Estimated by a model fitted to DFT

orthorhombic Si2N2O, W interstitial migration, 1+ charge state by estimated DFT (r2SCAN) => migration barrier 0.79 eV
bixbyite In2O3, Mn–Ag defect pair (Mn_i–Ag_In) by surrogate hybrid DFT (HSE06) (remark: shallow levels aren't counted) => ε(+3/+2) − Ev 0.4 eV
4H-SiC, In interstitial migration, 3+ charge state by ML-estimated DFT (r2SCAN) => migration barrier 2.14 eV
zinc-blende SiGe (space group F-43m), substitutional vanadium on the Si site paired with substitutional Ga on the Ge site, ordered alloy structure by estimated hybrid DFT (HSE06) (remark: shallow levels aren't counted) => ε(0/-1) − Ev 0.6 eV
rutile SnO2 (space group P42/mnm), Nb on Sn's site next to O on Sn's site by ML-estimated hybrid DFT (HSE06) => binding energy of the complex for EF at the VBM (positive means attraction) 0.08 eV
diamond-cubic Ge (space group Fd-3m), Cl–Si defect pair (Cl_i–Si_Ge) by ML-predicted hybrid DFT (HSE06) => binding energy of the complex for (Si_Ge-Cl_i)^{0} from Si_Ge^{0} + Cl_i^{0} (positive means attraction) 0.22 eV
zinc-blende GaAs (space group F-43m), Li–F defect pair (Li_i–F_As) by ML-estimated hybrid DFT (HSE06) (remark: shallow levels aren't counted) => ε(+3/+1) − Ev 0.29 eV
θ-Al2O3, C interstitial migration, 4+ charge state by estimated DFT (r2SCAN) => migration barrier 1.69 eV
InGaZnO4 (space group P2/m), Sn–Ag defect pair (Sn_In–Ag_In), ordered alloy structure by estimated hybrid DFT (HSE06) => binding energy of the complex for (Ag_In-Sn_In)^{+2} from Ag_In^{+1} + Sn_In^{+1} (positive means attraction) -0.22 eV
tetragonal ZrO2, diffusion of the Cl_O-V_O complex, 1+ charge state by surrogate DFT (r2SCAN) => migration barrier 2.51 eV
diamond cubic Si, Cl–In defect pair (Cl_i–In_Si) by ML-hybrid DFT (HSE06) => binding energy of the complex for neutral pair from neutral constituents (positive means attraction) 1.66 eV
rhombohedral LaAlO3 (space group R-3c), Co–Si defect pair (Co_i–Si_La) by ML-hybrid DFT (HSE06) => binding energy of the complex for (Si_La-Co_i)^{+2} from Si_La^{+1} + Co_i^{+1} (positive means attraction) 1.05 eV
m-HfO2, O–Ni defect pair (O_i–Ni_i) by ML-predicted hybrid DFT (HSE06) => binding energy of the complex for Fermi level at the host's own trapped hole's level (positive means attraction) -1.3 eV
cubic BAs (space group F-43m), Mn–Hf defect pair (Mn_i–Hf_B) by estimated hybrid DFT (HSE06) => binding energy of the complex for neutral pair from neutral constituents (positive means attraction) 0.43 eV
hexagonal La2O3, vacancy–Ba defect pair (V_O–Ba_La) by surrogate hybrid DFT (HSE06) => binding energy of the complex for (Ba_La-V_O)^{+1} from Ba_La^{-1} + V_O^{+2} (positive means attraction) 0.49 eV
HfSiO4 (space group I4_1/amd), Y–P defect pair (Y_Hf–P_Hf) by ML-hybrid DFT (HSE06) (remark: shallow levels aren't counted) => ε(0/-2) − Ev 4.82 eV
bulk 2H-WS2, I interstitial migration, 1- charge state by surrogate hybrid DFT (HSE06) => migration barrier 1.14 eV
beta-Ga2O3 (space group C2/m), Mn–Ca defect pair (Mn_i–Ca_Ga) by estimated hybrid DFT (HSE06) => binding energy of the complex for (Ca_Ga-Mn_i)^{+1} from Ca_Ga^{-1} + Mn_i^{+2} (positive means attraction) 1.02 eV
zinc-blende BN, Co–C defect pair (Co_i–C_N) by ML-estimated hybrid DFT (HSE06) => binding energy of the complex for (C_N-Co_i)^{0} from C_N^{-1} + Co_i^{+1} (positive means attraction) 1.47 eV
low quartz (SiO2), Ca–C defect pair (Ca_Si–C_O) by surrogate hybrid DFT (HSE06) (remark: shallow levels aren't counted) => Ec − ε(+1/0) 3.88 eV
cubic diamond (C), H–Be defect pair (H_C–Be_C) by ML-predicted hybrid DFT (HSE06) => binding energy of the complex for EF at the VBM (positive means attraction) 4.31 eV
wurtzite GaN (space group P6_3mc), vacancy–In defect pair (V_Ga–In_Ga) by ML-predicted hybrid DFT (HSE06) => binding energy of the complex for (In_Ga-V_Ga)^{-2} from In_Ga^{0} + V_Ga^{-2} (positive means attraction) 0.12 eV
sphalerite-type CdTe, Fe–Cu defect pair (Fe_i–Cu_i) by estimated hybrid DFT (HSE06) => binding energy of the complex for EF at the CBM (positive means attraction) 0.21 eV
wurtzite AlN (space group P6_3mc), N–Lu defect pair (N_i–Lu_Al) by surrogate hybrid DFT (HSE06) => binding energy of the complex for (Lu_Al-N_i)^{+3} from Lu_Al^{0} + N_i^{+3} (positive means attraction) 0.17 eV